The numbers that follow are not calculations or measurements: all are machine-learned estimates of what the specified method would give. Some random noise has been added.

With the ML-HSE06 functional, the binding energy (cost of moving the two defects far apart, all species neutral) for the nearest-neighbour pair of a single La atom replacing Ge and an extra vanadium atom between lattice sites in SiGe (F-43m) works out to 2.2 eV.
Our ML-HSE06 estimate of the binding energy (cost of moving the two defects far apart, all species neutral) for the first-neighbour pair formed by a single N interstitial and Cl at a site normally held by P in GaP (F-43m) is 1.84 eV.
Checked the ML-r2SCAN solute segregation energy (energy with the dopant at its preferred interface site less that with it in the semiconductor) for S occupying one Si site at the boundary between Si(001) and a film of Re (remark: an idealized interface) and got about -1.89 eV.
ML-HSE06 predicts the pair binding strength (energy by which the neutral pair lies below its separate neutral constituents) for one Cl atom in place of a host O atom in the first coordination shell of one Br atom in place of a host O atom in bixbyite Sc2O3 to be -0.5 eV.
The value we adopt for the ML-r2SCAN segregation energy (energy change on moving the dopant from inside the semiconductor to its most stable interface site) of Zn substituting for Ge at the Ge(001) face beneath a layer of amorphous Lu0.8Nb0.2O1.7 (remark: an idealized interface; a learned potential made the glass) is -0.25 eV.
Question: For a layer of Pb(111) on a substrate of Nb-ended aluminium diboride-type NbB2(0001) with 5.3e14 F atoms per square centimetre sandwiched between them (remark: not checked against measurements), what is the relaxed separation work in ML-r2SCAN? Answer: 1.06 J/m².
For the Au(001)-on-Fe2P-type Pd2Si(11-21) interface carrying 7.5 atoms/nm² of N (remark: not checked against measurements), the relaxed film-substrate work of separation expected from ML-r2SCAN is 0.7 J/m2.
Note that the ML-HSE06 neutral complex binding energy for rock-salt MgO containing F occupying one O site and the Li interstitial as nearest neighbours is 0.43 eV.
ML-HSE06 predicts the binding energy (drop in energy from two distant neutral defects to one neutral pair) for one P atom in place of a host Te atom and an extra Ru atom between lattice sites in adjacent positions in the zinc-blende CdTe lattice to be 1.7 eV.
Property: defect-pair binding energy (all species neutral, positive for attraction); system: the Mo interstitial directly beside substitutional Cu in germanium; ML-HSE06 value: 1.95 eV.
ML-HSE06 predicts the pairwise binding energy for the Hf_Ge substitutional defect paired with interstitial Al at nearest-neighbour distance in germanium (remark: all defects neutral) to be about 2.7 eV.
With ML-r2SCAN, the relaxed work of separation (cost per unit area of detaching the film, with the impurity on the more favourable face) for Bi(0001)/TaN-ended tungsten carbide-type TaN(10-11) with 1.50 ML of B between film and substrate (remark: not checked against measurements) is 1.07 J/m2.
The ML-r2SCAN relaxed interfacial work of separation for Pb(111) on Nb-ended aluminium diboride-type NbB2(0001) with C impurities at 2.7e14 cm⁻² between them (remark: not checked against measurements) is 1.9 J/m².
According to ML-HSE06, the neutral-pair binding energy for B substituting for Ge adjacent to the Sb_Ge substitutional defect in SiGe, ordered as zinc blende (the real alloy is random) equals 1.1 eV.
